Machine-learning estimates, not calculations

Compound & Method & Remark & Work of separation [J/m²] \\
\hline
orthorhombic YF3(101)/monoclinic YNbO4(010) stack & ML-r2SCAN+rVV10 & - & 0.89 \\
hexagonal Cr2AlC(10-10)/hexagonal LiPd(10-10) stack & ML-r2SCAN+rVV10 & - & 2.91 \\
bcc W(100)/orthorhombic Cu2SnTe3(101) stack & ML-r2SCAN+rVV10 & - & 2.96 \\
L12 NbRh3(100)/tetragonal Ba2SnO4(001) stack & ML-r2SCAN+rVV10 & this method failed a lab check: work of separation & 1.26 \\
rock-salt NdS(100)/cubic SiGe(110) stack & ML-r2SCAN+rVV10 & this method failed a lab check: work of separation & 1.42 \\
P6/mmm YSi2(10-11) on Immm K2PtS2(011) & ML-r2SCAN+rVV10 & this method failed a lab check: work of separation & 0.42 \\
cubic CsBr(110)/tetragonal Cu2HgSiTe4(110) stack & ML-r2SCAN+rVV10 & - & 0.4 \\
Ga(010) on NaCl(001) (rock salt structure) & ML-r2SCAN+rVV10 & this method failed a lab check: a work of adhesion's change between two substrates & 0.28 \\
rock-salt MgO(100)/tetragonal BaCu2O2(001) stack & ML-r2SCAN+rVV10 & - & 0.83 \\
tetragonal Tb2O2Te(102)/trigonal CaZn2P2(10-11) stack & ML-r2SCAN+rVV10 & - & 0.91 \\
cubic Li2S(111)/trigonal MgAl2C2(0001) stack & ML-r2SCAN+rVV10 & - & 0.42 \\
Pbcn FeAl3Si2(110) on P63/mmc Tl(0001) & ML-r2SCAN+rVV10 & - & 1.13 \\
P-3m1 CaCd2Sb2(01-11) on P63mc InN(10-10) & ML-r2SCAN+rVV10 & - & 1.21 \\
tetragonal Zr2Si(001)/trirutile MgSb2O6(100) stack & ML-r2SCAN+rVV10 & this method failed a lab check: work of separation & 4.99 \\
tetragonal MnIr(101)/hexagonal Ti(10-10) stack & ML-r2SCAN+rVV10 & - & 4.67 \\
cubic RuAl(110)/delafossite PtCoO2(01-12) stack & ML-r2SCAN+rVV10 & - & 2.98 \\